Ba2Be3As2O2 [I4/mmm] by ML-r2SCAN shifted to the HSE06 gap -> no(589 nm) 2.85
NaTaO3 [P4/mbm] by ML-r2SCAN shifted to the HSE06 gap -> no(589 nm) 2.12
K9As2P4Au9 [R-3m] by ML-r2SCAN+rVV10 shifted to the HSE06 gap -> no(589 nm) 3.83
NaGaUCl6 (sodium gallium uranium chloride) [P-31c] by ML-r2SCAN+U+rVV10 shifted to the HSE06 gap -> no(589 nm) 1.85
TeBiTaO6 [P-31c] by ML-r2SCAN+U shifted to the HSE06 gap -> no(589 nm) 2.59
TlLiPbBr6 (thallium lithium lead bromide) [P312] by ML-r2SCAN+rVV10 shifted to the HSE06 gap -> no(589 nm) 2.52
CaSiS3 [R-3] by ML-r2SCAN+rVV10 shifted to the HSE06 gap -> no(589 nm) 2.45
TlAg2SbCl6 [R3] by ML-r2SCAN+rVV10 shifted to the HSE06 gap -> no(589 nm) 2.16
SrMn2Cl6 (strontium manganese chloride) [P-31m] by ML-r2SCAN+U+rVV10 shifted to the HSE06 gap -> no(589 nm) 1.76
Cs-Rb-Ga compound CsRb2Ga9 [I-4m2] by ML-r2SCAN shifted to the HSE06 gap -> no(589 nm) 4.51
magnesium selenide [P6_3/mmc] by ML-r2SCAN+rVV10 shifted to the HSE06 gap -> no(589 nm) 2.52
Sr2ThPtO6 (strontium thorium platinum oxide) [I4/m] by ML-r2SCAN+U shifted to the HSE06 gap -> no(589 nm) 2.19
KTl2Al3F12 (potassium thallium aluminum fluoride) [R-3m] by ML-r2SCAN shifted to the HSE06 gap + spin-orbit coupling -> no(589 nm) 1.56
SrMg3GeN4 [I41/a] by ML-r2SCAN shifted to the HSE06 gap -> no(589 nm) 2.27
LaAgSbF [P31m] by ML-r2SCAN shifted to the HSE06 gap -> no(589 nm) 4.49
TmScO3 (thulium scandium oxide) [P6_3/mmc] by ML-r2SCAN shifted to the HSE06 gap -> no(589 nm) 1.97
langasite-type La3Ga5HfO14 by ML-r2SCAN shifted to the HSE06 gap -> no(589 nm) 1.92
Ra2HfSe4 (radium hafnium selenide) [I4/mmm] by ML-r2SCAN+rVV10 shifted to the HSE06 gap -> no(589 nm) 2.99
Sr2LaNbO6 (strontium lanthanum niobium oxide) [I4/m] by ML-r2SCAN shifted to the HSE06 gap -> no(589 nm) 2.07
Na2CsGdBr6 (sodium cesium gadolinium bromide) [R3] by ML-r2SCAN+rVV10 shifted to the HSE06 gap -> no(589 nm) 1.69
LaCdPS [R-3m] by ML-r2SCAN shifted to the HSE06 gap -> no(589 nm) 3.26
In2CF2 [R-3m] by ML-r2SCAN+rVV10 shifted to the HSE06 gap -> no(589 nm) 2.71
KPdIO6 [P312] by ML-r2SCAN shifted to the HSE06 gap -> no(589 nm) 2.26
Mg2CdP2 [P3m1] by ML-r2SCAN shifted to the HSE06 gap -> no(589 nm) 3.44
K2PoF6 [P-3m1] by ML-r2SCAN shifted to the HSE06 gap -> no(589 nm) 1.62
K3EuBr6 [R3] by ML-r2SCAN+rVV10 shifted to the HSE06 gap -> no(589 nm) 1.64
La5AgSe8 (lanthanum silver selenide) [I-4] by ML-r2SCAN+rVV10 shifted to the HSE06 gap -> no(589 nm) 3.20
CeOCl3 [P4_2/mnm] by ML-r2SCAN+rVV10 shifted to the HSE06 gap -> no(589 nm) 2.30
zinc diiodide [P-3m1] by ML-r2SCAN+U+rVV10 shifted to the HSE06 gap -> no(589 nm) 2.43
barium iodide [P-3m1] by ML-r2SCAN shifted to the HSE06 gap + spin-orbit coupling -> no(589 nm) 1.96
Al2H3F3 [R32] by ML-r2SCAN shifted to the HSE06 gap -> no(589 nm) 1.57
K3OI [P63/mmc] by ML-r2SCAN+rVV10 shifted to the HSE06 gap -> no(589 nm) 1.77